Calculated results with some random noise added

Q: What does approximate DFT-HSE06 give for a complex of aluminum replacing zinc and hydrogen at an interstitial site in ZnGaInO4 (#10) (alloy with ordered site occupancy)?
A: The binding energy of the complex for neutral defects (isolated defects minus complex) is -0.3 eV.